Estimated by a model fitted to DFT

{"formula": "PdHg(110) on Ti₅Si₃(101̄1)", "xc": "estimated r2SCAN+rVV10", "work of separation [J/m²]": 2.87}
{"formula": "HfIr₃(111) on Ta₂GaC(0001)", "xc": "estimated r2SCAN+rVV10", "work of separation [J/m²]": 5.98}